Estimates, from a fitted model

For each compound: ML-estimated rigidity modulus [GPa]; ML-estimated Debye characteristic temperature [K]; ML-estimated atomic volume Ω [Å³ per atom]; ML-estimated Vickers hardness H_V [gigapascals]; ML-estimated bulk modulus K [GPa]
Fe$_{2.4}$Zn$_{1.6}$ (#229) | 51, 363, 13.08, 4.00, 120
Ca3Nd2Ge3O12 | 53, 454, 13.75, 6.8, 120
Lu2Zr2O7 | 94, 500, 12.80, 13.4, 170
HfZr$_{4}$MoC$_{6}$ | 172, 625, 12.49, 23.7, 240
Ba0.49K0.51Fe2As2 | 33.0, 273, 20.6, 4.10, 56
AlTi$_{4}$P$_{3}$ | 90, 600, 14.99, 2.70, 150
EuZnN$_{2}$ | 65, 378, 13.54, 7.8, 140
Si$_{0.1993}$Sn$_{0.7973}$Te | 15.2, 173, 31.0, 0.94, 32
Sm4Ga2S9 | 32.7, 295, 22.2, 3.87, 73
Si$_{9}$Rh$_{2}$ | 78, 516, 15.32, 9.4, 140
TaNbPt | 95, 289, 16.85, 8.8, 260
Co$_{3}$Bi$_{4}$ | 28.9, 182, 20.7, 2.74, 70
NbPV (#229) | 119, 501, 14.06, 11.1, 200
Mg$_{3}$Si$_{0.0995}$Bi$_{0.995}$Sb$_{0.8955}$Te$_{0.01}$ | 15.4, 200, 26.3, 0.72, 44
Ba$_{0.04}$Pb$_{0.96}$O$_{1.968}$ | 45.8, 293, 14.08, 4.64, 140
Ba$_{2}$Cl$_{2}$O | 15.4, 196, 27.8, 1.69, 37
Na3O8P2Ta (P21/c) | 31.7, 402, 12.75, 4.83, 53
SmMnS$_{2}$ClO$_{6}$ (#2) | 24.7, 319, 15.19, 2.77, 51
SrCo$_{0.04}$Ni$_{1.96}$As$_{2}$ (#139) | 30.0, 239, 18.26, 3.21, 60